Machine-learning estimates, not calculations

| Formula | Functional | Remark | Work of separation [J/m2] |
|---|---|---|---|
| film of CrB-type TaB(111) on orthorhombic BaSiN2(010) | ML-estimated r2SCAN+rVV10 | this method failed a lab check: work of separation | 0.79 |
| film of tetragonal PdHg(101) on hexagonal Nd2O3(01-11) | ML-estimated r2SCAN+rVV10 | this method failed a lab check: work of separation | 0.92 |